# Neural-network predictions for known or invented materials (not first-principles results)

formula, symmetry, system, theory, surface energy [J/m^2]
CsVN2, Pbca, (010) surface, ML-r2SCAN, 0.50
WVB₄ (202̄1) surface, #191, -, ML-r2SCAN, 2.10